Rough figures, taken from calculations and perturbed at random

crystal & symmetry & case & theory & remark & result \\
\hline
β-Ga2O3 & - & Sn-on-Ga substitution as a nearest neighbour of Zn at a site normally held by Ga & approximate HSE06 & - & energy of the +2/+1 transition above the valence band top -0.01 eV \\
BN & P63/mmc & interstitial S diffusion, hexagonal, charge -2 & approximate r2SCAN & - & migration energy (within the (0 0 1) plane) 1.16 eV \\
monoclinic ZrO2 & - & substitutional Ga on the Zr sublattice beside F on the O site & approximate HSE06 & - & equilibrium binding energy at mid-gap 0.34 eV \\
polar orthorhombic HfO2 & - & substitutional F on the O sublattice next to N on the O site & approximate HSE06 & - & reaction energy gain for F_O(+1) + N_O(+3) → F_O–N_O(+4) -0.04 eV \\
HfZrO4 & Pc & N in place of one O atom paired with Ta replacing a Hf atom, an ordered alloy & approximate HSE06 & the host may rearrange around N_O–Ta_Hf(+6); N_O–Ta_Hf(+6) may not be converged; the host may rearrange around N_O(+5); N_O(+5) may not be converged & complex binding energy, N_O(+5) + Ta_Hf(+1) → N_O–Ta_Hf(+6) -0.63 eV \\
Ge & - & Zr(i) in the +2 charge state, diamond-cubic, unpaired electrons: 2 & approximate r2SCAN & - & migration barrier (in all three dimensions) 1.5 eV \\
silicon & - & substitutional aluminum on the silicon sublattice paired with nitrogen substituting for silicon & approximate HSE06 & - & binding energy (positive if they attract) (between neutral defects) 1.63 eV \\
4H-SiC & - & substitutional P impurity at the Si site next to a substitutional vanadium impurity at the Si site & approximate DFT-HSE06 & - & transition level below conduction band (+1/0) 1.22 eV \\
wurtzite AlN & - & S_N-S_N pair & approximate HSE06 & - & binding energy (positive if they attract) (between neutral defects) 0.14 eV \\